formula	space group	case	functional	remark	formation energy with Fermi level in mid gap [eV]
rhombohedral ordered CdSe0.25S0.75	R3m, #160	point defect In(Cd), in the growth that favours it most	ML-r2SCAN+rVV10 with HSE06 band edges	further charges may be stable	-0.5
tetragonal MgBeSi2P4	I-4, #82	point defect V(Si), in the growth that favours it most	ML-r2SCAN with HSE06 band edges	further charges may be stable	2.3